Ca5Al2Sb6 in Pbam, C on Sb's site by ML-r²SCAN+rVV10 with HSE06 band edges (remark: further charges may be stable) → acceptor ionization energy (0/1−) 0.00 eV
AgBiSe2 in P212121, #19, selenium self-interstitial by ML-r²SCAN with HSE06 band edges (remark: further charges may be stable) → acceptor ionization energy (0/1−) 1.00 eV
LaPSe in Pnma, #62, phosphorus vacancy by ML-r²SCAN with HSE06 band edges (remark: further charges may be stable) → acceptor ionization energy (0/1−) 0.33 eV
SnInAgTe4 in I-4, #82, silver antisite on the indium site by ML-r²SCAN+rVV10 with HSE06 band edges (remark: further charges may be stable) → acceptor ionization energy (0/1−) 0.17 eV
ordered In1.5Ga0.5O3 in R-3, #148, substitutional nitrogen impurity at the oxygen site by ML-DFT-HSE06 (remark: further charges may be stable) → acceptor ionization energy (0/1−) 1.94 eV
Cu16SiB16S31 in P2, #3, substitutional aluminum impurity at the sulfur site by ML-DFT-HSE06 (remark: further charges may be stable) → acceptor ionization energy (0/1−) 1.27 eV
SnZn2SiP4 in I-4, #82, phosphorus vacancy by ML-r²SCAN with HSE06 band edges (remark: further charges may be stable) → acceptor ionization energy (0/1−) 1.28 eV
InP in F-43m, Mg on In's site by ML-r²SCAN+rVV10 with HSE06 band edges (remark: further charges may be stable) → acceptor ionization energy (0/1−) 0.04 eV
ZnCaSrP2 in Cmc21, #36, substitutional lithium impurity at the zinc site by ML-r²SCAN with HSE06 band edges (remark: further charges may be stable) → acceptor ionization energy (0/1−) 0.01 eV
TeSe5 in C2, #5, substitutional nitrogen impurity at the selenium site by ML-r²SCAN+rVV10 with HSE06 band edges (remark: further charges may be stable) → acceptor ionization energy (0/1−) 0.49 eV
Ga3B5O12 in R3, #146, boron antisite on the gallium site by ML-r²SCAN with HSE06 band edges (remark: further charges may be stable) → acceptor ionization energy (0/1−) 5.86 eV
Ge2SiAs3 in C2/m, #12, substitutional tellurium impurity at the arsenic site by ML-DFT-HSE06 (remark: further charges may be stable) → acceptor ionization energy (0/1−) 1.10 eV
ZrBeN2 in I-42d, #122, nitrogen self-interstitial by ML-DFT-HSE06 (remark: further charges may be stable) → acceptor ionization energy (0/1−) 1.81 eV
Ba5Sb4 in Cmce, N on Sb's site by ML-r²SCAN+rVV10 with HSE06 band edges (remark: further charges may be stable) → acceptor ionization energy (0/1−) 0.56 eV
CsSbP2O8 in P-3, #147, substitutional carbon impurity at the antimony site by ML-DFT-HSE06 (remark: further charges may be stable) → acceptor ionization energy (0/1−) 1.49 eV
InCr3Te3 in P63/m, Te vacancy by ML-DD-RSH-CAM (remark: further charges may be stable) → acceptor ionization energy (0/1−) 0.74 eV